Estimated by a model fitted to DFT

cubic CaF2 (space group Fm-3m), Na–Cl defect pair (Na_Ca–Cl_i) by ML-DFT-HSE06 => association energy (Na_Ca[-1] + Cl_i[+1] → (Na_Ca–Cl_i)[0], isolated defects minus complex) 1.04 eV
tetragonal O3SrTi (space group I4/mcm), Ta–Y defect pair (Ta_Ti–Y_Sr) by surrogate DFT-HSE06 => association energy (Ta_Ti[+1] + Y_Sr[+1] → (Ta_Ti–Y_Sr)[+2], isolated defects minus complex) -0.16 eV